Learned estimates of DFT results for known or invented materials (not simulated directly)

CaLaAsS (space group R-3m, rhombohedral) | ML-DFT-HSE06 | estimated bandgap energy: 1.4 eV
Y5Te4Se (space group I4/m, tetragonal) | ML-r2SCAN+rVV10 | estimated bandgap energy: 0.0 eV
Be3Zn/a-Al2O3 | ML-DFT-r2SCAN (remark: a learned potential made the glass) | ideal work of separation with unrelaxed surfaces: 2.3 J m⁻²
MgS0.125Se0.625Te0.25/In0.375Al0.625As0.75P0.25 heterojunction grown on InP(001) | ML-HSE06 + spin-orbit coupling (remark: this method failed a lab check) | hole barrier from MgS0.125Se0.625Te0.25 into In0.375Al0.625As0.75P0.25: -0.9 eV